Output of a DFT surrogate (not calculations).

Calculations on SrSnN2 (#33) with ML-r²SCAN yield a mean electron effective mass of 0.259 electron masses.

Calculations on Rb2KAg3F12 (#148) with ML-r²SCAN yield a mean electron effective mass of 16.7 electron masses.

With ML-r²SCAN, we obtain for Ba4Hf6CuN11 (#12) a mean electron effective mass of 0.61 electron masses.

Calculations on CuTl2F8 (#12) with ML-r²SCAN yield a mean electron effective mass of 0.50 electron masses.

With ML-r²SCAN, we obtain for Ba4Ce2Mn2SiS14 (#2) a mean electron effective mass of 13.6 electron masses.

With ML-r2SCAN+rVV10, we obtain for BiTe2F (C2/m) a mean electron effective mass of 0.213 electron masses.

With ML-r2SCAN+rVV10, we obtain for Li9Ga4Sb3As4 (Amm2) a mean electron effective mass of 0.237 electron masses.

Calculations on LiTlHgH4 (#143) with ML-r2SCAN+rVV10 yield a mean electron effective mass of 0.39 electron masses.

With ML-r2SCAN+rVV10, we obtain for Ba4P2O (#139) a mean electron effective mass of 0.31 electron masses.

Calculations on Na6LaTl5Br14 (#115) with ML-r2SCAN+rVV10 yield a mean electron effective mass of 2.24 electron masses.

Calculations on Gd2W4O15 (P-1) with ML-r²SCAN yield a mean electron effective mass of 9.0 electron masses.

Calculations on LiCuCoF6 (#15) with ML-r²SCAN yield a mean electron effective mass of 17.2 electron masses.

Calculations on C8H5ZnO3 (#14) with ML-r2SCAN+rVV10 yield a mean electron effective mass of 7.0 electron masses.

With ML-r²SCAN, we obtain for AgBiFeF6 (P42nm) a mean electron effective mass of 1.19 electron masses.

Calculations on CaMnF4 (#140) with ML-r2SCAN+U+rVV10 yield a mean electron effective mass of 0.59 electron masses.

Calculations on SrGa2Te4 (#180) with ML-r²SCAN yield a mean electron effective mass of 0.30 electron masses.

With ML-r2SCAN+U, we obtain for Nd8AlCr7O24 (P-1) a mean electron effective mass of 2.63 electron masses.

With ML-r2SCAN+rVV10, we obtain for K3CuIn4Se8 (P21) a mean electron effective mass of 0.230 electron masses.

Calculations on CdAgPt3S2N3O (P1) with ML-r²SCAN yield a mean electron effective mass of 0.56 electron masses.

With ML-r2SCAN+rVV10, we obtain for RbMgSiBiTe4Se (P-1) a mean electron effective mass of 0.50 electron masses.

With ML-r2SCAN+rVV10, we obtain for Cs2NaLuCl6 (Fm-3m) a mean electron effective mass of 1.29 electron masses.

Calculations on La2O3 (#15) with ML-r²SCAN yield a mean electron effective mass of 1.07 electron masses.

Calculations on Li6Sn4S5 (#12) with ML-r²SCAN yield a mean electron effective mass of 0.31 electron masses.

Calculations on B10H10Br2Cl6N2Ca (#14) with ML-r2SCAN+rVV10 yield a mean electron effective mass of 3.5 electron masses.